Approximate values from a learned model for known or invented materials (not calculations):

Formula & Space group & System & Functional & Remark & Result \\
\hline
LaFeNi2N6 & Fmm2 & - & ML-DFT (r2SCAN) & - & rigidity modulus 35.4 GPa \\
Rb6Si10O23 & Amm2 & (120) surface & ML-DFT (r2SCAN) & - & γ$_{surf}$ 1.09 J/m^2 \\
GaTe (gallium telluride) & No. 194 & F-on-Te substitution (FTe) & ML-hybrid DFT (HSE06) & further charges may be stable & ε(0/-) − E$_v$ 0.23 eV \\
CrW deposited on HfO$_2$ & - & - & ML-DFT (r2SCAN) & a learned potential made the glass & work of separation W$_{sep}$ without relaxation 3.01 J/m^2 \\